Task: estimate the ML-r2SCAN+U and HSE06 result for Mg2ScMoO6 (P2_1/c, no. 14).
Answer: low-frequency dielectric constant 34.2

Task: estimate the ML-r2SCAN result for GaF3 (Cmcm) (at 300 K).
Answer: κ_L (isotopically pure) 6.7 W/m·K

Q: What does ML-r2SCAN+rVV10 give for zinc fluoroborate (C2/m, no. 12)?
A: The modulus of rigidity (G) is 12.4 GPa.

Q: What does ML-r2SCAN, from the Fermi surface give for Sc5Ni3Pt2C10 (P4mm, no. 99)?
A: The average plasma frequency is 2.72 eV.

Task: estimate the ML-r2SCANh result for BaRh2O4 (I41/amd).
Answer: estimated E_g 2.25 eV

Task: estimate the ML-r2SCAN result for Na2NbZn4Se6O (R3m, no. 160).
Answer: average linear thermal expansion coefficient at room temperature 12.5 ppm/K

Q: What does ML-r2SCAN+rVV10 give for CsSb2Br7 (P-1)?
A: The valence-band hole effective mass is 3.6 m0.

Task: estimate the ML-r2SCAN+rVV10 result for Ag2HfCl6(1 0 1) surface (P2_1/c, no. 14).
Answer: γ_surf 0.23 J m⁻²

Q: What does ML-r2SCAN give for Au2Ir5ZnB2 (P4/mbm) (remark: without LO-TO splitting)?
A: The highest optical phonon frequency at Γ is 562 cm^-1.

Q: What does ML-r2SCAN give for Zr2Sc3AlReB8 (Cm, no. 8)?
A: The heat of formation is -0.81 eV per atom.

Q: What does ML-r2SCAN give for YZr2Ru3 (P-3m1, no. 164)?
A: The estimated E_g is 0.00 eV.

Q: What does ML-r2SCAN with HSE06 band edges give for TiNi2Ga on 6H-SiC(000-1) (remark: this method failed a lab check)?
A: The electron Schottky barrier is 1.04 eV.

Q: What does ML-r2SCAN give for Y7Sc24NbO48(0001) surface (R-3, no. 148) (from the bulk band edges)?
A: The ionisation energy is 3.21 eV.

Q: What does ML-r2SCAN give for W62Nb24Si14 metallic glass (remark: a learned potential made the glass)?
A: The ΔE_f is 0.17 eV per atom.

Q: What does ML-r2SCAN with hybrid band edges give for the interface between amorphous Y0.7Ge0.3O1.65 and WS2 monolayer (remark: a learned potential made the glass; this method failed a lab check)?
A: The CBO (barrier for electrons) is 2.36 eV.

Q: What does ML-PBEsol give for La3Co2Ga2N3(2 1 3) surface (I4/mmm, no. 139)?
A: The E_vac − E_F is 2.88 eV.

Q: What does ML-r2SCAN give for AlGaAs2(110) with an IrGa overlayer?
A: The γ_int is 0.71 J m⁻².

Task: estimate the ML model of a dielectric-dependent hybrid + SOC result for the interface of CaSnO3 with PbTi0.5Hf0.5O3, coherently strained to (001)-oriented SrTiO3 (remark: this method failed a lab check).
Answer: conduction-band edge of PbHf0.5Ti0.5O3 above that of CaSnO3 -0.29 eV

Task: estimate the ML-r2SCAN result for a-(TiO2)0.78(P2O5)0.189(Nb2O5)0.03 (remark: a learned potential made the glass).
Answer: static relative permittivity 16.8

Q: What does ML-r2SCANh give for CdGa4As4O (Cm, no. 8) (remark: without LO-TO splitting)?
A: The highest optical phonon frequency at Γ is 509 cm^-1.

Q: What does ML-r2SCAN give for Hf as a dilute alloying solute in barium metal (Im-3m, no. 229)?
A: The heat of solution with respect to the pure elemental solute is 1.50 eV.

Q: What does ML-r2SCAN give for Al5In5Sb4As6(1 1 1) surface (Fm-3m, no. 225) (from the bulk band edges)?
A: The ionisation energy is 4.84 eV.

Task: estimate the ML-r2SCAN+rVV10 result for 2L-MoCCl3 (remark: this method failed a lab check).
Answer: separation work 0.180 J m⁻²

Q: What does ML-r2SCAN+rVV10 give for a-(ZrO2)0.56(PbO)0.31(WO3)0.13 (remark: a learned potential made the glass)?
A: The Young's modulus is 68 GPa.

Task: estimate the ML-HSE06 + SOC result for the interface of In0.125Al0.5Ga0.375As with In0.5625Ga0.4375As0.8125P0.1875, coherently strained to (001)-oriented GaAs (remark: this method failed a lab check).
Answer: conduction-band edge of In0.5625Ga0.4375As0.8125P0.1875 above that of In0.125Al0.5Ga0.375As -0.63 eV

Q: What does ML-r2SCAN with HSE06 band edges give for GaN(0001) with a ZrSi2 overlayer (remark: this method failed a lab check)?
A: The electron Schottky barrier is 0.53 eV.

Task: estimate the ML-HSE06 result for the (0001) surface of Ba10(PO4)6Se (P-3) (from the bulk band edges).
Answer: ionisation energy 4.29 eV

Task: estimate the ML-r2SCAN result for the (111) surface of ScIn (Pmma).
Answer: γ_surf 1.10 J m⁻²

Task: estimate the ML-r2SCANh result for ordered K0.5Li1.5S (C2/m, no. 12).
Answer: heat of formation -1.45 eV per atom

Q: What does ML-r2SCAN+rVV10, from the Fermi surface give for La2Cd3Se4 (Cmce, no. 64)?
A: The average plasma frequency is 2.11 eV.

Task: estimate the ML-r2SCAN+rVV10 result for Pb3O2Br2 (C2/m).
Answer: heat of formation -1.22 eV per atom

Task: estimate the ML-r2SCAN+rVV10 with HSE06 band edges result for a β-Ba2TiO4(001)/tetragonal Ga2Te5(101) junction.
Answer: valence-band edge of Ba2TiO4 above that of Ga2Te5 -1.79 eV